Surrogate-model predictions

## SmRh(100) (Pm-3m)/Y2Ge2O7(001) (P43212) interface
ML-predicted r2SCAN+rVV10 results
remark: this method failed a lab check: work of separation
W_sep: 2.05 J/m2

## Pm-3m PrHg(111) on Fm-3m NdSb(100)
ML-predicted r2SCAN+rVV10 results
W_sep: 1.44 J/m2